Estimated by a model fitted to DFT

| compound | space group | case | method | result |
|---|---|---|---|---|
| 4H-silicon carbide | - | Si-vacancy-assisted migration of Si-site Ru, 4+ charge state | ML-estimated DFT-HSE06 | migration barrier 5.55 eV |
| HfO2 | Pca21 | vacancy of Hf next to interstitial O | surrogate DFT-HSE06 | complex binding energy for E_F = E_v + E_g/2 (positive if bound) -0.06 eV |